Q: What does ML-r2SCAN meta-GGA give for HoAlF6 in R-3?
A: The m* of holes parallel to the (001) plane is 11 mₑ.

Task: estimate the ML-r2SCAN shifted to the HSE06 gap result for Ca3ZnTiWO9 in P63mc.
Answer: direct absorption coefficient at 589 nm 0 per μm

Q: What does ML-r2SCAN meta-GGA give for HfZn3Ga3Ge2 in P-62m?
A: The ρ × λ (best axis) is 12 ×10⁻¹⁶ Ω m².

Task: estimate the ML-r2SCAN meta-GGA result for Mg2Pt3Ga in P6_3/mmc.
Answer: absorption cross section per unit volume of a small sphere in water from 400 to 700 nm 17 μm²/μm³

Task: estimate the ML-r2SCAN+rVV10 shifted to the HSE06 gap result for KEuPS4 in P2_1/m.
Answer: estimated energy difference ΔE (absorption onset minus band gap) 0.09 eV

Task: estimate the ML-r2SCAN+rVV10 result for Ba3Sr2Sc8As8 in Cm (remark: probably metallic, and in good metals electrons carry most of the heat).
Answer: theoretical minimum κL 0.59 W m-1 K-1

Task: estimate the ML-r2SCAN meta-GGA result for Co13Ga9 in C2/m.
Answer: reflectance at 650 nm 58 %

Q: What does ML-r2SCAN meta-GGA give for V4Sc in Amm2?
A: The C66 is 44 GPa.

Q: What does ML-r2SCAN meta-GGA give for IrPd2In4 in I4/mmm?
A: The C13 is 107 GPa.

Q: What does ML-r2SCAN meta-GGA give for In2PdPtO7 in Ima2 (at 300 K)?
A: The median group velocity vg of the heat carriers is 3.1 km s⁻¹.

Task: estimate the ML-r2SCAN shifted to the HSE06 gap with spin–orbit coupling result for PbSn6O4(AsO4)4 in P4_2mc.
Answer: νd 25

Q: What does ML-r2SCAN shifted to the HSE06 gap give for Y2GeZrO8 in C2?
A: The ideal solar cell efficiency for a 0.5 μm thick absorber with direct absorption only is 0 %.

Q: What does ML-r2SCAN meta-GGA give for GaGeSbO6 in P4_2nm?
A: The sub-bandgap reflectance is 0.12.

Q: What does ML-r2SCAN meta-GGA give for Ni2Se3 in R-3c?
A: The C44 is 43 GPa.

Task: estimate the ML-r2SCAN meta-GGA result for the (010) surface of Li2HfTeO6 in Pnn2 (from the bulk band edges).
Answer: conduction band minimum below the vacuum level 4.0 eV

Q: What does ML-r2SCAN meta-GGA give for the (010) surface of Ag2SiSeS2 in Cmc2_1?
A: The estimated surface band gap is 1.4 eV.